These calculated values have been blurred a little, so none is exact

{"formula": "rutile GeO2", "sg": "P42/mnm", "case": "complex of F at an O site and a Ge vacancy", "xc": "approximate HSE06", "remark": "the host may rearrange around F_O–v_Ge(0); F_O–v_Ge can rearrange into a lower defect; v_Ge(0) can rearrange into a lower defect; the host may rearrange around v_Ge(0); v_Ge can rearrange into a lower defect", "binding energy (positive if they attract) (between neutral defects) [eV]": 4.15}
{"formula": "β-Si3N4", "sg": "P63/m", "case": "nearest-neighbor pair of Ge on the Si site and C substituting for Si", "xc": "approximate HSE06", "pair binding energy at total charge -2 [eV]": 0.45}
{"formula": "β-Ga2O3", "sg": "C2/m", "case": "single Ti atom replacing Ga as a nearest neighbour of Hf on the Ga sublattice", "xc": "approximate HSE06", "transition level above valence band (+2/+1) [eV]": 3.21}
{"formula": "InGaZnO4", "sg": "P2/m", "case": "Mg replacing a Zn atom next to N substituting for O, an ordered alloy", "xc": "approximate HSE06", "binding energy of the pair in charge state -1 [eV]": 0.17}
{"formula": "polar orthorhombic HfO2", "case": "substitutional N on the O site in the first coordination shell of the N-on-O substitution", "xc": "approximate HSE06", "remark": "N_O–N_O(+4) may not be converged", "transition level for +4/+3 relative to the VBM [eV]": 1.57}
{"formula": "wurtzite GaN", "case": "Mn substituting for Ga adjacent to the B-on-Ga substitution", "xc": "approximate HSE06", "binding energy (positive if they attract) (Fermi level at the conduction band's bottom) [eV]": 0.41}
{"formula": "C-type Sc2O3", "case": "nitrogen at an oxygen site paired with a missing oxygen atom", "xc": "approximate HSE06", "pair binding energy for a Fermi level at the conduction band's bottom [eV]": -0.5}
{"formula": "wurtzite ZnO", "case": "Zn vacancy and substitutional S on the O site side by side", "xc": "approximate HSE06", "remark": "S_O–v_Zn can rearrange into a lower defect", "binding energy of the neutral pair [eV]": 2.14}
{"formula": "SrTiO3", "sg": "I4/mcm", "case": "diffusing Mg interstitials [+2], tetragonal", "xc": "approximate r2SCAN", "long-range migration barrier (in all three dimensions) [eV]": 0.05}
{"formula": "CuAu-I ordered InGaAs2", "sg": "P-4m2", "case": "empty In lattice site and one Si atom in place of a host Ga atom side by side, an ordered alloy", "xc": "approximate HSE06", "remark": "Si_Ga–v_In(-1) can rearrange into a lower defect; Si_Ga–v_In can rearrange into a lower defect", "ε(0/-1) − E_V [eV]": 0.51}
{"formula": "α-Al2O3", "case": "interstitial Br carrying total charge -1", "xc": "approximate r2SCAN", "migration barrier (in all three dimensions) [eV]": 1.32}
{"formula": "Pt", "sg": "Fm-3m", "case": "Al migration by the vacancy mechanism, fcc, on Pt's site, paired with a vacancy of Pt", "xc": "approximate r2SCAN", "energy barrier for diffusion (excluding formation) (in all three dimensions) [eV]": 1.63}
{"formula": "zinc-blende InP", "case": "Mg_In-H_i pair", "xc": "approximate HSE06", "binding energy (positive if they attract) (Fermi level at the valence band's top) [eV]": 0.5}
{"formula": "HfZrO4", "sg": "Pc", "case": "N in place of one O atom paired with Ta replacing a Hf atom, an ordered alloy", "xc": "approximate HSE06", "energy of the -1/-2 transition below the conduction band bottom [eV]": 0.54}
{"formula": "monoclinic ZrO2", "case": "substitutional calcium on the zirconium sublattice next to substitutional chlorine on the oxygen sublattice", "xc": "approximate HSE06", "-1/-2 level relative to the VBM [eV]": 5.2}
{"formula": "zinc-blende ZnS", "case": "extra, interstitial H atom", "xc": "approximate HSE06", "ε(+1/-1) referenced to the valence band edge [eV]": 2.06}
{"formula": "quartz (SiO2)", "sg": "P3221", "case": "nearest-neighbor pair of a K interstitial and a Hf_Si substitution", "xc": "approximate HSE06", "remark": "the host may rearrange around Hf_Si–K_i(0)", "binding energy, neutral complex from neutral partners [eV]": 1.26}
{"formula": "zinc-blende GaAs", "case": "As on Ga's site next to Si on Ga's site", "xc": "approximate HSE06", "fixed-charge binding energy (q = +1) [eV]": -0.03}
{"formula": "diamond", "case": "complex of substitutional N on the C sublattice and a C vacancy", "xc": "approximate HSE06", "transition level above valence band (-1/-2) [eV]": 4.88}
{"formula": "BeO", "sg": "P63mc", "case": "migration of interstitial platinum, wurtzite, charge +2", "xc": "approximate r2SCAN", "migration barrier (in all three dimensions) [eV]": 0.76}
{"formula": "diamond cubic Si", "sg": "Fd-3m", "case": "first-neighbour pair formed by the Ga-on-Si substitution and the Fe_i defect", "xc": "approximate HSE06", "reaction energy gain for Ga_Si(-1) + Fe_i(+1) → Ga_Si–Fe_i(0) [eV]": 0.23}
{"formula": "cubic Y2O3", "case": "substitutional zirconium on the yttrium sublattice paired with a V_O vacancy", "xc": "approximate HSE06", "location of ε(+3/+2) above the valence band edge [eV]": 2.98}
{"formula": "2H-AlN", "case": "Si_Al-N_i pair", "xc": "approximate HSE06", "remark": "the host may rearrange around Si_Al–N_i(-2)", "transition level below conduction band (0/-2) [eV]": 1.32}
{"formula": "bixbyite In2O3", "sg": "Ia-3", "case": "nearest-neighbour configuration of a single Mg atom replacing In and a single Al atom replacing In", "xc": "approximate HSE06", "fixed-charge binding energy (q = -1) [eV]": 0.16}
{"formula": "cassiterite (SnO2)", "case": "Mg on Sn's site", "xc": "approximate HSE06", "energy of the -1/-2 transition below the conduction band bottom [eV]": 1.65}
{"formula": "orthorhombic Si2N2O", "case": "vacant O site", "xc": "approximate HSE06", "CBM-referenced depth of ε(0/-1) [eV]": 0.5}
{"formula": "4H-SiC", "case": "interstitial O adjacent to the O interstitial", "xc": "approximate HSE06", "remark": "O_i–O_i(+2) can rearrange into a lower defect", "energy of the +2/0 transition above the valence band top [eV]": 0.81}
{"formula": "cuprite Cu2O", "case": "complex of Cl replacing an O atom and a V_O vacancy", "xc": "approximate HSE06", "remark": "the host may rearrange around Cl_O(-1)", "binding energy of the pair in charge state -1 [eV]": 0.44}
{"formula": "HfSiO4", "sg": "I41/amd", "case": "substitutional B on the Si sublattice beside B replacing a Si atom", "xc": "approximate HSE06", "remark": "the host may rearrange around B_Si–B_Si(+1); a lower state of B_Si–B_Si(+1) may be missing", "ε(+1/-2) − E_V [eV]": 1.81}
{"formula": "h-BN", "sg": "P63/mmc", "case": "vacancy on the B sublattice immediately neighbouring one C atom in place of a host B atom", "xc": "approximate HSE06", "remark": "v_B can rearrange into a lower defect", "binding energy for all-neutral constituents [eV]": 3.15}
{"formula": "germanium", "case": "Sb on the Ge site next to Si in place of one Ge atom", "xc": "approximate HSE06", "neutral complex dissociation energy [eV]": 0.35}
{"formula": "zircon, ZrSiO4", "case": "+3 state of La_int", "xc": "approximate HSE06", "remark": "In r2SCAN a form with the displaced host atom further from the guest, or the host further rearranged, lies up to 0.2 eV below the lowest compact form", "diffusion barrier (along [0 0 1]) [eV]": 2.16}